ML estimates for possibly hypothetical materials.

amorphous Ga32In32Al19Zn17 oxide
functional: ML-r²SCAN+rVV10
remark: a learned potential made the glass
formation energy per atom (E_form): -2.09 eV atom⁻¹

UMnCl6 (uranium manganese chloride) [Amm2]
functional: ML-r²SCAN+U
electron effective mass: 11.3 mₑ

Pb(001) on Ta2C(0001) (anti-CdI2 structure)
functional: ML-r²SCAN+rVV10
remark: this method failed a lab check
ideal work of separation (W_sep): 2.50 J m-2

CsTi6W6N15 (cesium titanium tungsten nitride) [P-31m], (10-11) surface
functional: ML-r²SCAN
surface energy γ: 1.44 J m-2

Ca0.5Pb0.5SnO3–NaSbO3 heterointerface on KTaO3(001)
functional: an ML model of a dielectric-dependent hybrid + spin-orbit coupling
remark: this method failed a lab check
conduction-band edge of NaSbO3 above that of Ca0.5Pb0.5SnO3: -1.95 eV

Re(0001)–wurtzite-structured BeO(10−10) interface
functional: ML-r²SCAN+rVV10 with HSE06 band edges
barrier height Φ_Bn: 5.35 eV

GeTe [Pnma], interchange of one Ge atom and one Te atom, charge: 0
functional: ML-r²SCAN+rVV10
energy required to interchange two atoms on nearby lattice sites: 1.64 eV

AlAs/ZnSe on GaSb(110)
functional: ML-HSE06 + spin-orbit coupling
remark: this method failed a lab check
valence-band edge of AlAs above that of ZnSe: 0.45 eV

MoSeS [P-3m1], H interstitial, in the growth that favours it most
functional: ML-r²SCAN with HSE06 band edges
remark: further charges may be stable
formation energy for E_F in the middle of the band gap: 1.77 eV

La3Ni3Bi4 intermetallic [P-43m]
functional: ML-PBEsol + spin-orbit coupling
room-temperature resistivity: 133 micro-ohm cm

La(111)–BN(0001) (layered boron nitride type) interface
functional: ML-r²SCAN+rVV10
remark: this method failed a lab check
ideal work of separation (W_sep): 0.53 J m-2

HfIr intermetallic [Cmcm], (1 5 0) surface
functional: ML-r²SCAN
surface energy γ: 2.09 J m-2

glassy Al0.5Si0.5O1.006N0.496
functional: ML-r²SCAN
remark: a learned potential made the glass
formation energy per atom (ΔE_f): -2.32 eV atom⁻¹

NiNa4F12 (nickel sodium fluoride) [C2/m]
functional: ML-r²SCAN+U
formation enthalpy: -1.90 eV atom⁻¹

amorphous Mg52Si35Sr13 oxynitride with 8% N
functional: ML-r²SCAN
remark: a learned potential made the glass
formation energy per atom (ΔE_f): -2.83 eV atom⁻¹

Ta3Th3Ge3N13 [Pnma], at 300 K
functional: ML-r²SCAN
isotopically pure κ_ph: 3.7 W m-1 K-1